Estimates for ideal, clean interfaces

At the ML-r2SCAN+rVV10 level, YGe(010)/La10Si8O3(10-10) shows a work of separation of 1.8 J/m².
At the ML-r2SCAN+rVV10 level, the Cr(110)/ZnF2(110) (rutile type) interface (remark: this method failed a lab check: a work of adhesion's change between two substrates) shows a work of separation of 1.2 J/m².
At the ML-r2SCAN+rVV10 level, CaTe(100)/MgF2(110) shows a work of separation of 0.6 J/m².
At the ML-r2SCAN+rVV10 level, HgPo(100)/Ni3S2(10-11) shows a work of separation of 1.1 J/m².